# Predictions of a model fitted to DFT for known or invented materials (not calculations)

[ML-r²SCAN+rVV10] amorphous Sb17Mo28S41Se14 (remark: a learned potential made the glass): Young's modulus E = 45.3 GPa
[ML-r²SCAN+rVV10] amorphous La0.57Zr0.43O0.453N0.841 (remark: a learned potential made the glass): Young's modulus E = 89 GPa
[ML-r²SCAN+rVV10] amorphous Hf41In37Zn22 oxide (remark: a learned potential made the glass): Young's modulus E = 118 GPa
[ML-r²SCAN+rVV10] amorphous Si77N23 (density 2.700 g/cm³) (remark: a learned potential made the glass): Young's modulus E = 156 GPa
[ML-r²SCAN+rVV10] amorphous 29In2O3–40WO3–31ZrO2 (mol%) (remark: a learned potential made the glass): Young's modulus E = 82 GPa
[ML-r²SCAN+rVV10] amorphous 81Al2O3–9.5Nb2O5–9.5TiO2 (mol%) (remark: a learned potential made the glass): Young's modulus E = 154 GPa
[ML-r²SCAN+rVV10] amorphous Sb6Te80S14 (remark: a learned potential made the glass): Young's modulus E = 19.0 GPa
[ML-r²SCAN+rVV10] amorphous B65Si21O14 (density 2.139 g/cm³) (remark: a learned potential made the glass): Young's modulus E = 156 GPa
[ML-r²SCAN+rVV10] amorphous Ba44Ta36Al20 oxide (remark: a learned potential made the glass): Young's modulus E = 58 GPa
[ML-r²SCAN+rVV10] amorphous 73.9La2O3–26.1ZrO2 (mol%) (remark: a learned potential made the glass): Young's modulus E = 84 GPa
[ML-r²SCAN+rVV10] amorphous Si54Al24Zn22 oxide (remark: a learned potential made the glass): Young's modulus E = 77 GPa
[ML-r²SCAN+rVV10] amorphous Al49Hf38Sb13 oxide (remark: a learned potential made the glass): Young's modulus E = 147 GPa
[ML-DFT (r2SCAN)] amorphous P53B38Ti9 (remark: a learned potential made the glass; the modulus is about 15% above a fully relaxed glass's): Young's modulus E = 117 GPa
[ML-r²SCAN+rVV10] amorphous Ta47N23La22Ti8 oxide (remark: a learned potential made the glass): Young's modulus E = 80 GPa
[ML-DFT (r2SCAN)] amorphous Co45Al43P12 (remark: a learned potential made the glass; the modulus is about 15% above a fully relaxed glass's): Young's modulus E = 164 GPa
[ML-DFT (r2SCAN)] amorphous W66Te17N17 (remark: a learned potential made the glass; the modulus is about 15% above a fully relaxed glass's): Young's modulus E = 128 GPa
[ML-r²SCAN+rVV10] amorphous Si13Ge8Te79 (remark: a learned potential made the glass): Young's modulus E = 18.1 GPa
[ML-r²SCAN+rVV10] amorphous 37.2TiO2–16.3Al2O3–30.2ZrO2–16.3HfO2 (mol%) (remark: a learned potential made the glass): Young's modulus E = 140 GPa
[ML-DFT (r2SCAN)] amorphous Co60Al34Ge6 (remark: a learned potential made the glass; the modulus is about 15% above a fully relaxed glass's): Young's modulus E = 154 GPa
[ML-r²SCAN+rVV10] amorphous 61.5ZrO2–35.9TiO2–2.6B2O3 (mol%) (remark: a learned potential made the glass): Young's modulus E = 131 GPa
[ML-r²SCAN+rVV10] amorphous Si45Ni40Fe15 (density 2.201 g/cm³) (remark: a learned potential made the glass): Young's modulus E = 156 GPa
[ML-r²SCAN+rVV10] amorphous Ni94N6 at 2.303 g/cm³ (remark: a learned potential made the glass): Young's modulus E = 151 GPa
[ML-r²SCAN+rVV10] amorphous Ti64Se36 (remark: a learned potential made the glass): Young's modulus E = 99 GPa
[ML-r²SCAN+rVV10] amorphous 62.2In2O3–18Al2O3–19.8TiO2 (mol%) (remark: a learned potential made the glass): Young's modulus E = 114 GPa
[ML-r²SCAN+rVV10] amorphous As14Ge16Se57Te13 (remark: a learned potential made the glass): Young's modulus E = 14.9 GPa
[ML-r²SCAN+rVV10] amorphous 91ZrO2–9GeO2 (mol%) (remark: a learned potential made the glass): Young's modulus E = 135 GPa
[ML-r²SCAN+rVV10] amorphous Si33Ge7Se60 (remark: a learned potential made the glass): Young's modulus E = 17.4 GPa
[ML-DFT (r2SCAN)] amorphous Fe46P28Ta26 (remark: a learned potential made the glass; the modulus is about 15% above a fully relaxed glass's): Young's modulus E = 167 GPa
[ML-r²SCAN+rVV10] amorphous Sn39Zn37In24 oxide (remark: a learned potential made the glass): Young's modulus E = 113 GPa
[ML-r²SCAN+rVV10] amorphous Zn38Si21In19Te22 (remark: a learned potential made the glass): Young's modulus E = 50.8 GPa
[ML-r²SCAN+rVV10] amorphous Zr81W19 oxide (remark: a learned potential made the glass): Young's modulus E = 111 GPa
[ML-r²SCAN+rVV10] amorphous 37.9Ta2O5–62.1ZrO2 (mol%) (remark: a learned potential made the glass): Young's modulus E = 111 GPa